Output of a DFT surrogate for possibly hypothetical materials:

Within ML-r²SCAN+rVV10 with HSE06 band edges, a R32 Ni3Se2(10-11) contact to F-43m AlSb(100) (remark: this method failed a lab check) is found to have an n-type Schottky barrier of 1.18 eV.
Within ML-r²SCAN+rVV10 with HSE06 band edges, the C2/m Al2O3(100)/Fd-3m Si(110) heterojunction, coincidence cell 2 is found to have a valence band offset (film relative to the substrate) of -3.18 eV.
R-3m NaYS2(0001) covered by Fm-3m TaC(100), coincidence cell 2 was studied in ML-r²SCAN+rVV10 (remark: this method failed a lab check), where its work of separation W_sep equals 0.42 J/m^2.
Within ML-DFT (r2SCAN), Fe67Ni21Zr7Y5 glass (at.%) (remark: a learned potential made the glass; the modulus is about 15% above a fully relaxed glass's) is found to have a Young's modulus E of 121 GPa.
Within ML-r²SCAN+U and HSE06, Co6Ni5O4F17 (space group Imma) is found to have an ε(0) of 6.6.
Within ML-DFT (r2SCAN), Ga1 Nb2 Rh2 Sb1 (space group I-42d) is found to have an ε(0) of 31.0.
The neutral point defect V_Y in Hf3 N1 Y1 (space group Cmcm) (Y-rich) was studied in ML-DFT (r2SCAN), where its formation energy E_f equals 2.95 eV.
Within ML-r²SCAN+rVV10, Ge2 Pt1 S8 Sr3 (31-1) (space group C2/m) is found to have a specific surface energy of 0.54 J/m^2.
Within ML-r²SCAN+U and HSE06, Ag1 Cr1 O8 W2 (space group C2/c) is found to have an ε(0) of 13.9.
Within ML-r²SCAN+rVV10, Ag37Lu30Ge33 glass (at.%) (remark: a learned potential made the glass) is found to have a Young's modulus E of 73 GPa.
Within ML-DFT (r2SCAN), CaCuTe2O7 (space group Ama2) is found to have an average linear thermal expansion coefficient at 300 K of 9.6 ppm/°C.
Y(0001) bonded to rock salt-type LiCl(110) was studied in ML-r²SCAN+rVV10 (remark: this method failed a lab check), where its work of separation W_sep equals 0.74 J/m^2.
Within ML-DFT (r2SCAN), Fe9 Ir7 (space group Pm-3m) is found to have a ħω_p of 3.87 eV.
C15H14BrN2O3V (space group Pc) was studied in ML-r²SCAN+rVV10, where its predicted electronic band gap equals 2.45 eV.
Co1 K1 O2 (space group I-42d) was studied in ML-r²SCAN+rVV10, where its effective hole mass equals 3.06 m0.
Within ML-r²SCAN+rVV10, (Ta2O5)0.754(WO3)0.246 glass (remark: a learned potential made the glass) is found to have a formation energy relative to the pure elements of -2.90 eV per atom.
Within ML-r²SCAN+U, Ba1 Nb1 O4 Rb1 (100) (space group Pnma) is found to have a specific surface energy of 0.49 J/m^2.
Ga2 O4 P1 (space group Imma) (calculated at 300 K) was studied in ML-r²SCAN+U, where its lattice thermal conductivity without isotope scattering equals 2.18 W/mK.
Within ML-hybrid DFT (HSE06), Mo1 N4 Zr2 (space group P-1) is found to have a formation energy from the elements of -1.24 eV per atom.
Cu2 F18 Fe3 Mn1 (space group P4_2/mnm) was studied in ML-r²SCAN+U, where its conduction-band effective mass equals 2.9 m0.
Within ML-DFT (r2SCAN), Ba1 O6 Sr1 Zr2 (space group P4/mmm) is found to have a predicted electronic band gap of 3.83 eV.
a MoTa/a-Al2O3 gate stack was studied in ML-DFT (r2SCAN) (remark: a learned potential made the glass; this method failed a lab check), where its effective metal work function equals 3.92 eV.
Ag2 Cr1 Cu1 (space group P4/mmm) was studied in ML-DFT (r2SCAN), where its ħω_p equals 5.15 eV.
Within ML-r²SCAN+rVV10 with HSE06 band edges, the P6_3/mmc MoTe2(0001)/F-43m GaAs(110) heterojunction is found to have a valence band offset (film relative to the substrate) of 0.02 eV.